Estimated by a model fitted to DFT

hexagonal LaZn5(0001) covered by hexagonal hafnium diboride (0001); ML-estimated r²SCAN+rVV10; W_sep 4.4 J/m^2
skutterudite iridium triarsenide (110) covered by tetragonal tellurium dioxide (110); ML-estimated r²SCAN+rVV10; W_sep 1.14 J/m^2